Ca4PtAu [P4/mmm] by ML-r²SCAN -> Young's modulus of elasticity 38.1 GPa
HfGeH4Cl2 [Cm] by ML-r²SCAN -> Young's modulus of elasticity 23.4 GPa